cubic Rh2 Se4 Zn1 [Fd-3m]
functional: ML-r2SCAN meta-GGA
frequency of the highest polar LO mode: 263 cm⁻¹

orthorhombic Cs1 Te3 Tm1 Zn1 [Cmcm]
functional: ML-r²SCAN and r²SCAN+rVV10
frequency of the highest polar LO mode: 196 cm⁻¹

monoclinic Ca1 Mg1 P4 Si1 Sn1 [P2]
functional: ML-r²SCAN and r²SCAN+rVV10
frequency of the highest polar LO mode: 509 cm⁻¹

hexagonal In1 Mg1 S7 Y3 [P63]
functional: ML-r2SCAN meta-GGA
frequency of the highest polar LO mode: 392 cm⁻¹

orthorhombic La1 Se3 Y1 [Pnma]
functional: ML-r²SCAN+rVV10 and r²SCAN
frequency of the highest polar LO mode: 241 cm⁻¹

monoclinic Ho3 S3 Sc1 Se3 [Cm]
functional: ML-r2SCAN meta-GGA
frequency of the highest polar LO mode: 337 cm⁻¹

cubic Nd2 O7 Pb2 [Fd-3m]
functional: ML-r2SCAN meta-GGA
frequency of the highest polar LO mode: 589 cm⁻¹

hexagonal Mg1 N2 W1 [P63/mmc]
functional: ML-r2SCAN meta-GGA
frequency of the highest polar LO mode: 751 cm⁻¹